1. Li2ThCl8 (C2/m): ML-HSE predicted bandgap 4.22 eV
2. LiInSi2Rh4Se12 (P3, no. 143): ML-G0W0 with spin-orbit coupling predicted bandgap 1.18 eV
3. BaSr2MnTe4 (Cmcm, no. 63): ML-HSE predicted bandgap 2.11 eV
4. SrSiF6 (strontium fluorosilicate) (R-3m, no. 166): ML-HSE predicted bandgap 10.01 eV
5. Rb3ThSi3Ag3Te13 (P21, no. 4): ML-HSE predicted bandgap 1.14 eV
6. Mo31PO48 (R3, no. 146): ML-HSE predicted bandgap 1.86 eV
7. Rh2Si2BiAs3 (C2, no. 5): ML-HSE predicted bandgap 0.20 eV
8. Sr8Be2TeSi5B4O28 (P-4, no. 81): ML-G0W0 with spin-orbit coupling predicted bandgap 5.54 eV